According to ML-r2SCAN, La5Y9In16Au2 in R3m has a formation energy per atom of -0.67 eV atom⁻¹.
At the ML-r2SCAN level, CuMgPd in I4/mmm, tetragonal shows an intraband plasma frequency of 6.79 eV.